# A fitted model's guesses for real and hypothetical materials (not first-principles results)

We ran ML-r2SCAN on the (10-12) GaN5Ni4 surface (P3m1) and found that its surface energy γ is 1.2 J/m^2. When a-Hf24.8Zn12.8O62.4 is calculated with ML-r2SCAN+rVV10 (remark: a learned potential made the glass), the density ρ is 8.5 g/cm^3. We ran ML-HSE06 + spin-orbit coupling on In0.875Ga0.125As0.125P0.875/AlAs0.9375P0.0625 on InP(001) (remark: this method failed a lab check) and found that its ΔEv (first layer relative to the second layer) is 0.0 eV. When Mg30CdCoO32 (P4/mmm) is calculated with ML-r2SCAN+U+rVV10, the formation enthalpy is -3.0 eV per atom. When interstitial H (H(i)) in Ca2O4Si (I4/mmm) is calculated with an ML model of the study of a defect (r2SCAN, against HSE06's band edges) (remark: further charges may be stable), the E_f(defect) at EF = (EV + EC)/2 for the most favorable chemical potentials is 2.2 eV. We ran ML-r2SCAN on AsCdPSn (I212121) and found that its Tr(κL)/3 of the isotopically pure material at 300 K (BTE, r2SCAN functional) is 11 W/(m K). We ran ML-r2SCAN with hybrid band edges on the a-Pr0.7Ga0.3O1.5/4H-SiC insulator-semiconductor interface (remark: a learned potential made the glass; this method failed a lab check; 4f levels left out) and found that its conduction-edge offset (insulator minus the semiconductor) is 0.0 eV. We ran ML-r2SCAN on a-Mg–Ti–Si–O–N (32.5 at.% Mg, 10.7 at.% Ti, 5.3 at.% Si, 25.8 at.% O and 25.8 at.% N) (remark: a learned potential made the glass) and found that its static dielectric constant is 14. We ran ML-r2SCAN on Ge dissolved in Co (hcp) at 500 K and found that its grain boundary segregation free energy is -0.3 eV. When Cr3O8P2 (P-1) is calculated with ML-r2SCAN+U, the formation enthalpy is -2.3 eV per atom. We ran ML-r2SCAN on FMnPSr (P4/nmm) (at 300 K) and found that its lattice thermal conductivity κl in the absence of isotopic disorder is 9 W/(m K). When cubic LaSn3(110) deposited on cubic ErAuSn(110) is calculated with ML-r2SCAN+rVV10 with HSE06 band edges (remark: this method failed a lab check; 4f levels left out), the Schottky barrier Φn is 0.1 eV. We ran ML-vdW-DF-cx on La36W5MoO72 (P-1) and found that its formation enthalpy is -3.3 eV per atom. When Nb2IrS6 (C2/m) is calculated with ML-r2SCAN+rVV10 (remark: without LO-TO splitting), the ω_max(Γ) is 401 cm⁻¹. When the (10-14) MgN2Zr surface (R-3m) (from the bulk band edges) is calculated with ML-r2SCAN, the ionization energy is 4.3 eV. We ran ML-r2SCAN+rVV10 on LaLu3(BO3)4 (R3) and found that its bulk modulus is 139 GPa. When SbSnMo3O8 (P63mc) is calculated with ML-r2SCAN+U, the shear modulus G is 36 GPa. We ran ML-r2SCAN on Ni5Pt6Ge (P4bm) and found that its Drude plasma energy ħΩ_p is 4.9 eV. We ran ML-r2SCAN+rVV10 on amorphous Ta39Zr30Al18Si13 oxide (remark: a learned potential made the glass) and found that its tensile modulus is 104 GPa. We ran ML-r2SCAN on a neutral Pt vacancy (V(Pt)) in PtZn3 (Pm-3m) (Pt-rich) and found that its E_f is 1.7 eV. When V3Sb on top of AlN(000-1) is calculated with ML-r2SCAN, the interfacial energy per unit area (γ_int) is 2.3 J/m^2. We ran ML-HSE06 + spin-orbit coupling on an InAlAs (68.75% In)/In0.625Al0.375As0.75Sb0.25 heterostructure on InP(001) (remark: this method failed a lab check) and found that its ΔEc (second layer relative to the first layer) is 0.1 eV. We ran ML-r2SCAN on O5Pb2U (C2/c) and found that its static relative permittivity is 29. We ran ML-r2SCAN on amorphous Fe89B8Ta3 (remark: a learned potential made the glass) and found that its density ρ is 8.0 g/cm^3.